Estimated by a model fitted to DFT

| compound | method | remark | result |
|---|---|---|---|
| GaO₂H(100) with a Ti₂N(210) overlayer | surrogate r2SCAN+rVV10 | this method failed a lab check: work of separation | ideal work of separation (W_sep) 2.36 J/m2 |
| V(110) with a RuO₂(101) overlayer | surrogate r2SCAN+rVV10 | - | ideal work of separation (W_sep) 5.81 J/m2 |
| CaCrO₄(100) with a K₂Se₃(110) overlayer | surrogate r2SCAN+rVV10 | - | ideal work of separation (W_sep) 0.47 J/m2 |
| Pm-3m MgPd(110) on P63/mmc Ti3SiC2(10-12) | surrogate r2SCAN+rVV10 | - | ideal work of separation (W_sep) 2.59 J/m2 |
| Rb₂HgO₂(001) with a CuAl(001) overlayer | surrogate r2SCAN+rVV10 | this method failed a lab check: work of separation | ideal work of separation (W_sep) 0.43 J/m2 |
| Pbcn Mo2C(010) on R-3m B6O(10-11) | surrogate r2SCAN+rVV10 | this method failed a lab check: work of separation | ideal work of separation (W_sep) 4.41 J/m2 |
| C2/m TiO(201) on P-6m2 NbN(10-12) | surrogate r2SCAN+rVV10 | - | ideal work of separation (W_sep) 3.25 J/m2 |
| C2/m MgV2O6(10-1) on R-3m CuInO2(01-12) | surrogate r2SCAN+rVV10 | - | ideal work of separation (W_sep) 0.77 J/m2 |
| P6/mmm LaZn5(0001) on F-43m CdTe(111)A | surrogate r2SCAN+rVV10 | this method failed a lab check: work of separation | ideal work of separation (W_sep) 1.21 J/m2 |
| RuO₂(100) with a PdHg(110) overlayer | surrogate r2SCAN+rVV10 | - | ideal work of separation (W_sep) 1.33 J/m2 |
| GaBO₃(10-11) with a ScPt(110) overlayer | surrogate r2SCAN+rVV10 | this method failed a lab check: work of separation | ideal work of separation (W_sep) 1.85 J/m2 |
| Pd₄Se(100) with a LaZn(110) overlayer | surrogate r2SCAN+rVV10 | - | ideal work of separation (W_sep) 3.88 J/m2 |
| TcP₃(100) with a TiGa₃(112) overlayer | surrogate r2SCAN+rVV10 | this method failed a lab check: work of separation | ideal work of separation (W_sep) 2.26 J/m2 |
| Tl(0001)/TiAl-terminated Ti₃AlC(001) (antiperovskite structure) interface | surrogate r2SCAN+rVV10 | this method has passed no lab check, and failed one on pairs that react | separation work 1.62 J/m2 |
| CoAsS(010) with a BaI₂(100) overlayer | surrogate r2SCAN+rVV10 | - | ideal work of separation (W_sep) 0.57 J/m2 |
| CoSi(111) with a NdMg₂(111) overlayer | surrogate r2SCAN+rVV10 | - | ideal work of separation (W_sep) 3.57 J/m2 |